Every entry in this file is a machine-learned estimate of what the listed functional would return, not a calculated or measured result. Some random noise has been added.

As for Mg at a site normally held by Ge and the Bi_Ge substitutional defect on neighbouring sites in SiGe, ordered as zinc blende (the real alloy is random) (remark: all defects neutral), the defect-defect binding energy with ML-predicted HSE06 comes out at 1.2 eV.
[ML-predicted HSE06] The incremental interstitial binding energy for an extra Mo atom between lattice sites trapped by the vacancy-centred Se3V cluster in silicon (remark: all defects neutral) is about 1.05 eV.
Applied to silicon containing one W atom in an interstitial position attached to the vacancy-dopant cluster P2V, ML-predicted HSE06 gives the neutral-interstitial binding energy as 2.7 eV.
The table lists the ML-predicted HSE06 interstitial-to-cluster binding energy for one W atom in an interstitial position bound to a vacancy decorated with three Zn on adjacent substitutional sites in silicon (remark: all defects neutral) as about 2.0 eV.
The interstitial binding energy (relative to the existing neutral cluster and a distant neutral interstitial, positive if bound) that ML-predicted HSE06 assigns to an extra F atom between lattice sites bound to a complex of one vacancy and four Bi on adjoining lattice sites in Ge (Fd-3m) is 0.9 eV.
Within the ML-predicted HSE06 approximation, the defect-pair binding energy for B at an interstitial site directly beside the Pt-on-Si substitution in silicon (remark: all defects neutral) takes the value 2.1 eV.
What does ML-predicted HSE06 give for the full dissociation energy (cost of separating the cluster into a vacancy and individual dopants, all neutral) of a single Sb2Ga2V defect in Ge (Fd-3m)? 4.63 eV.
The full dissociation energy (cost of separating the cluster into a vacancy and individual dopants, all neutral) obtained with ML-predicted HSE06 for the GaC3V cluster in Si (Fd-3m) is 2.8 eV.
Applied to one Sc atom in an interstitial position in the first coordination shell of one Ru atom in place of a host Ge atom in SiGe, ordered as zinc blende (the real alloy is random), ML-predicted HSE06 gives the binding energy (cost of moving the two defects far apart, all species neutral) as 2.11 eV.
Based on ML-predicted HSE06, the pair stabilization energy (energy saved by combining two neutral defects into a neutral complex) for a single Cu interstitial with one Cd atom in place of a host Si atom as its nearest neighbour in SiGe, ordered as zinc blende (the real alloy is random) is estimated at 1.3 eV.
The ML-predicted HSE06 vacancy-dopant cluster binding energy (amount by which the neutral cluster lies below all its isolated neutral parts) for the vacancy-dopant cluster TeMg2V in silicon is 6.3 eV.
The ML-predicted HSE06 number for the pair binding energy (energy of the isolated neutral defects minus that of the neutral pair) of a substitutional Ba atom next to an extra vanadium atom between lattice sites in Ge is 2.3 eV.
ML-predicted HSE06 | a vacancy whose nearest neighbours include two C and two As in germanium | total neutral-cluster binding energy | 3.5 eV
Going by ML-predicted HSE06, the neutral-state binding energy for a pair of adjacent defects in SiGe, ordered as zinc blende (the real alloy is random) comprising Re substituting for Si and substitutional Mn on the Ge site should be 1.8 eV.
In the case of a vacant site bordered by one Se and three In in substitutional positions in Si (Fd-3m) (remark: all defects neutral), the overall binding energy from ML-predicted HSE06 is 7.5 eV.
The ML-predicted HSE06 number for the defect-pair binding energy (all species neutral, positive for attraction) of O on the Si sublattice as a nearest neighbour of a single Ti interstitial in Si (Fd-3m) is about 2.4 eV.
Within the ML-predicted HSE06 approximation, the vacancy-dopant cluster binding energy (amount by which the neutral cluster lies below all its isolated neutral parts) for a vacancy whose nearest neighbours include one Zn and three Al in silicon takes the value 5.4 eV.
For the nearest-neighbour pair of a single B interstitial and Cr at an interstitial site in SiGe, ordered as zinc blende (the real alloy is random), ML-predicted HSE06 gives the pair binding energy (neutral charge states, negative if unbound) as 1.9 eV.
